formula; space group; method; interband ε2 (1 eV)
monoclinic Sc₆AsS₅; C2/m, #12; ML-r2SCAN+rVV10; 4.30
tetragonal ZrPtCuGa₂; I-4m2, #119; ML-r²SCAN; 29.5
tetragonal MgRhSn₄; I4/mcm, #140; ML-r²SCAN; 40.4
ThZr10Al4SO4; P-6m2; ML-r²SCAN; 33.1